Predictions of a model fitted to DFT for real and hypothetical materials (not first-principles results).

We ran ML-HSE on orthorhombic Ga5Zn3Mg2Y5O20 [Pnn2, No. 34] and found that its electronic permittivity is 3.59.